Surrogate-model predictions

| Compound | Method | Remark | Work of separation [J/m2] |
|---|---|---|---|
| orthorhombic Ba2ZnAs2 (010) covered by monoclinic TaAs2 (20-1) | surrogate r2SCAN+rVV10 | this method failed a lab check: work of separation | 0.9 |
| CuZn (110) deposited on BaO-terminated BaZrO3 (001) | surrogate r2SCAN+rVV10 | this method failed a lab check: a work of adhesion's change between two substrates | 0.8 |
| trigonal IrGe4 (0001) covered by hexagonal Ta4AlC3 (0001) | surrogate r2SCAN+rVV10 | - | 4 |
| Pnma CoB(110) on P6/mmm AlB2(10-12) | surrogate r2SCAN+rVV10 | - | 4.1 |